Approximate values: calculated results with some random noise added.

For reference, the approximate r²SCAN segregation energy (from the interior of Si0.5Ge0.5) for Cu as an interstitial at the interface of Si0.5Ge0.5 on Ge(001) (0.78×10¹⁴ per cm²) (remark: another sort of site lies lower; the alloy is an ordered stand-in) is about -0.01 eV.
We consider substitutional Se on Ge or Si sites at the Si0.5Ge0.5/Si(110) interface (at a coverage of 0.6 × 10¹⁴ atoms cm⁻²) (remark: the alloy is an ordered stand-in), for which the approximate r²SCAN segregation energy (from the interior of Si) is -0.09 eV.
The approximate HSE06 value of the segregation energy (from the interior of Si0.25Ge0.75) for Sb_Ge or Sb_Si at the Ge/Si0.25Ge0.75(001) heterointerface (at a coverage of 1.59 × 10¹⁴ atoms cm⁻²) (remark: the alloy is an ordered stand-in) is 0.05 eV.
Turning to the Ge/Si(001) heterostructure with an interfacial Ge or Si atom replaced by Tl (at a coverage of 1.69 × 10¹⁴ atoms cm⁻²), the approximate r²SCAN segregation energy (from the interior of Si) amounts to -0.52 eV.
We consider Sc incorporated on Ga or In sites at the In0.5Ga0.5P/GaAs(001) heterojunction interface (at a coverage of 0.78 × 10¹⁴ atoms cm⁻²), for which the approximate r²SCAN segregation energy (from the interior of GaAs) is -0.35 eV.
